Estimates, from a fitted model

compound | ML-estimated mean atomic volume [Å³]
EuAlAg5P2NO9: 13.16
Rb6Na2MnH24W6O36: 12.61
Li2CaP4O12: 11.81
NaLaO4 (sodium lanthanum oxide): 13.87
Mn2NiO3F: 10.76
Ba2LiTiAsS6: 24.1
Cs2As4Zn3O14: 16.39
Pt7Si25 (platinum silicide): 15.46
BaGe3Co4 (P4/mmm): 16.32
ZnGeNi: 14.09
Pt3P4Ni4: 12.57
Li3TeClO4: 12.93
CoP2H6O5: 10.20
Na2Fe: 27.8
LuMnGe (lutetium manganese germanide): 18.53
Gd3MnGe (gadolinium manganese germanide): 25.6
CsEuO2 (cesium europium oxide) (R-3m): 19.68
K2TiTe3O12: 14.34
SrZnNi(PO4)2 (P-1): 11.86
Sb8H9SNO: 18.66
SmHC3O6: 11.25
C26H12Se8: 13.88
ordered Na1.5K1.5ScF6: 15.20
Y6Si5: 22.8